Estimated by a model fitted to DFT

crystal	theory	work of separation per unit area [J/m²]
monoclinic Pt3Si (110) on hexagonal TaSi2 (10-11)	ML-r²SCAN+rVV10	3.73
tetragonal Y2BiO2 (101) on orthorhombic TiSi (110)	ML-r²SCAN+rVV10	1.34
hexagonal LaZn5 (11-21) on cubic Cu15Si4 (100)	ML-r²SCAN+rVV10	2.77
P63/mmc GaS(0001) on R-3m LaCuO2(11-20)	ML-r²SCAN+rVV10	0.34